Machine-learning estimates, not calculations

crystal & space group & case & functional & remark & result \\
\hline
cubic Sc2O3 & Ia-3 & Ga on Sc's site next to interstitial Cl & ML-predicted hybrid DFT (HSE06) & shallow levels aren't counted & (0/−) acceptor level above the valence band 3.95 eV \\
m-zirconia & - & nearest-neighbor B$_{Zr}$–Cu$_{i}$ pair & ML-estimated hybrid DFT (HSE06) & shallow levels aren't counted & (2+/+) double donor level above the valence band 0.85 eV \\
gallium nitride (GaN) & - & nearest-neighbor W$_{Ga}$–V$_{N}$ pair & ML-estimated hybrid DFT (HSE06) & shallow levels aren't counted & (3+/2+) triple donor level above the valence band 1.05 eV \\
zinc blende boron nitride & - & nearest-neighbor F$_{i}$–F$_{i}$ pair & ML-estimated hybrid DFT (HSE06) & shallow levels aren't counted & (2+/+) double donor level above the valence band 0.28 eV \\